ML-r2SCAN+rVV10 gives OsScK2Cs2Cl12 in No. 123 an electron density-of-states effective mass of 7.3 mₑ.
ML-r²SCAN gives PtY2As2 in No. 72 an interband imaginary permittivity ε″ at 0.75 eV of 11.0.
ML-r2SCANh predicts that Ba6TiSi2O12 in I4/mmm has an estimated band gap with SOC of 3.72 eV.
ML-r2SCAN+U gives Mn2SbO5H in No. 58 a conduction-band effective mass along c of 0.49 mₑ.
ML-r2SCAN+rVV10 shifted to the HSE06 gap gives Ga4TlNdSi2Ge2S17 in No. 15 an Abbe value of 11.7.
ML-r2SCAN+rVV10 predicts that CaBr2O4 in No. 68 (at 300 K) has a phonon thermal conductivity (κph) of 3.6 W m-1 K-1.
ML-r2SCAN shifted to the HSE06 gap predicts that KLi2YAs2 in P-3m1 has an optical constant n at 589 nm of 3.68.
ML-r²SCAN gives Pt2Ir6GaAl9Sc4Mg2 in No. 8 an interband imaginary permittivity ε″ at 1.5 eV of 22.5.
ML-r²SCAN predicts that Al5Fe4Ag3Ge4Ru5 in No. 155 has an electrical resistivity times electron MFP of 32.1 ×10⁻¹⁶ Ω m².
ML-HSE06+D3 gives Zn2AcHI3Cl3 in No. 9 an atomic volume of 31.1 Å^3/atom.
ML-r2SCAN+rVV10 and r2SCAN predicts that In2Cd2S5 in No. 186 has a max. shear d coefficient of 15.2 pC/N.
ML-r²SCAN gives Sr4Ir3Rh3Y2 in No. 10 an interband imaginary permittivity ε″ at 0.75 eV of 33.7.
ML-r²SCAN predicts that Ga6UBa4O15 in No. 3 has an electron-polaron mass m_pol of 0.87 mₑ.
ML-r2SCAN+rVV10 predicts that a film of Pb (111) on TiO2 (110) (brookite type) (remark: this method failed a lab check) has a work of adhesion (limited to the metal's work of cohesion) of 0.51 J/m².
ML-r2SCAN+rVV10 predicts that C17H13CuN3O6 in C2 has an energy of the next same-spin conduction band above the lowest conduction band of 0.32 eV.
ML-r²SCAN predicts that Fe2Y3C6 in No. 176 has a Poisson's coefficient ν of 0.291.